Crystal	Symmetry	Functional	Stiffness coefficient c12 [GPa]
orthorhombic K2CaCdAs2	No. 26	ML-r2SCAN+rVV10	23
cubic Nb3Ni	No. 223	ML-DFT (r2SCAN)	113
rhombohedral CrMo6Se8	No. 148	ML-DFT (r2SCAN)	34
rhombohedral PtCaAg4Ga2	No. 166	ML-DFT (r2SCAN)	77